SrCu2GeS4 (P3221), Pt on Cu's site by ML-r2SCAN with HSE06 band edges (remark: further charges may be stable) -> (0/+1) level relative to the valence band maximum 0.81 eV
Al2SbP (P-4m2), Nb on Sb's site by ML-r2SCAN with HSE06 band edges (remark: further charges may be stable) -> (0/+1) level relative to the valence band maximum 0.25 eV
Pb2BiVO6 (#14), vacant oxygen site by ML-r2SCAN with HSE06 band edges (remark: further charges may be stable) -> (0/+1) level relative to the valence band maximum 2.69 eV
ferric oxide (#12), oxygen interstitial by ML-DD-RSH-CAM (remark: further charges may be stable) -> (0/+1) level relative to the valence band maximum 1.71 eV
zinc diselenite (#60), vacant oxygen site by ML-r2SCAN with HSE06 band edges (remark: further charges may be stable) -> (0/+1) level relative to the valence band maximum 1.75 eV
Cu2InBSe4 (I-4), Si on B's site by ML-HSE (remark: further charges may be stable) -> (0/+1) level relative to the valence band maximum 1.66 eV
Ca2MgP2 (Cmc21), interstitial Ca by ML-HSE (remark: further charges may be stable) -> (0/+1) level relative to the valence band maximum 2.05 eV
calcium orthostannate (#62), tin interstitial by ML-DD-RSH-CAM (remark: further charges may be stable) -> (0/+1) level relative to the valence band maximum 5.13 eV
BaB2S3O13 (#62), nitrogen on the boron site by ML-r2SCAN with HSE06 band edges (remark: further charges may be stable) -> (0/+1) level relative to the valence band maximum 2.26 eV
magnesium phosphide (#206), aluminum on the magnesium site by ML-r2SCAN with HSE06 band edges (remark: further charges may be stable) -> (0/+1) level relative to the valence band maximum 2.19 eV
Zn2SnGeAs4 (#82), gallium on the zinc site by ML-HSE (remark: further charges may be stable) -> (0/+1) level relative to the valence band maximum 0.88 eV
VGaS4 (Cmm2), interstitial Ga by ML-r2SCAN+rVV10 with HSE06 band edges (remark: further charges may be stable) -> (0/+1) level relative to the valence band maximum 0.87 eV
Sr2CuO2Br (#166), fluorine on the oxygen site by ML-DD-RSH-CAM (remark: further charges may be stable) -> (0/+1) level relative to the valence band maximum 4.13 eV
tantalum dioxyfluoride (#155), sodium on the tantalum site by ML-HSE (remark: further charges may be stable) -> (0/+1) level relative to the valence band maximum 1.32 eV
SiC (P63mc), interstitial K by ML-r2SCAN with HSE06 band edges (remark: further charges may be stable) -> (0/+1) level relative to the valence band maximum 2.57 eV
YScO3 (Immm), interstitial O by ML-r2SCAN with HSE06 band edges (remark: further charges may be stable) -> (0/+1) level relative to the valence band maximum 0.72 eV
cadmium sulfide (#225), phosphorus on the sulfur site by ML-r2SCAN with HSE06 band edges (remark: further charges may be stable) -> (0/+1) level relative to the valence band maximum 0.62 eV
zinc pyrovanadate (#15), nitrogen on the oxygen site by ML-HSE (remark: further charges may be stable) -> (0/+1) level relative to the valence band maximum 0.98 eV
SrCa2Sb2 (#164), antimony interstitial by ML-r2SCAN+rVV10 with HSE06 band edges (remark: further charges may be stable) -> (0/+1) level relative to the valence band maximum 0.72 eV
VZn4Cd2HSe8 (#2), antisite selenium on the cadmium sublattice by ML-r2SCAN+rVV10 with HSE06 band edges (remark: further charges may be stable) -> (0/+1) level relative to the valence band maximum 0.41 eV
tungsten dinitride (#227), bismuth on the nitrogen site by ML-r2SCAN with HSE06 band edges (remark: further charges may be stable) -> (0/+1) level relative to the valence band maximum 1.21 eV
spinel Y2MgSe4, aluminum on the magnesium site by ML-HSE (remark: further charges may be stable) -> (0/+1) level relative to the valence band maximum 2.17 eV
Ga27As26Sb (P1), As on Ga's site by ML-r2SCAN with HSE06 band edges (remark: further charges may be stable) -> (0/+1) level relative to the valence band maximum 0.68 eV
Cd8GaP15 (#1), vacant phosphorus site by ML-DD-RSH-CAM (remark: further charges may be stable) -> (0/+1) level relative to the valence band maximum 1.18 eV
Ba3S4I2 (#15), tellurium on the iodine site by ML-r2SCAN+rVV10 with HSE06 band edges (remark: further charges may be stable) -> (0/+1) level relative to the valence band maximum 0.75 eV
CuNbS3 (Pnma), W on Nb's site by ML-HSE (remark: further charges may be stable) -> (0/+1) level relative to the valence band maximum 0.58 eV
MgMoO4 (P21/c), O vacancy by ML-DD-RSH-CAM (remark: further charges may be stable) -> (0/+1) level relative to the valence band maximum 5.52 eV
Ba5Sb4 (Cmce), interstitial H by ML-r2SCAN+rVV10 with HSE06 band edges (remark: further charges may be stable) -> (0/+1) level relative to the valence band maximum 0.32 eV
Pm2Al2Se5S (#1), selenium interstitial by ML-r2SCAN+rVV10 with HSE06 band edges (remark: further charges may be stable; 4f levels left out) -> (0/+1) level relative to the valence band maximum 0.65 eV
ordered Mg0.8Zn0.2O (#12), lithium on the zinc site by ML-DD-RSH-CAM (remark: further charges may be stable) -> (0/+1) level relative to the valence band maximum 0.89 eV
Ag3Cu3P2S8 (P1), F on S's site by ML-r2SCAN with HSE06 band edges (remark: further charges may be stable) -> (0/+1) level relative to the valence band maximum 1.21 eV
ZnBe7O8 (#156), vacant oxygen site by ML-DD-RSH-CAM (remark: further charges may be stable) -> (0/+1) level relative to the valence band maximum 4.50 eV